Predictions of a model fitted to DFT for possibly hypothetical materials (not calculations):

formula, space group, method, bulk modulus B [GPa]
hexagonal Sr2Au2SbAs, P-6m2, ML-r2SCAN+rVV10, 60
tetragonal BaCa6Mg2Ga6, P4/mmm, ML-DFT (r2SCAN), 35.2
tetragonal Sn2O2I, I4/mmm, ML-r2SCAN+rVV10, 59
monoclinic Tb5NiS4, C2/m, ML-r2SCAN+rVV10, 91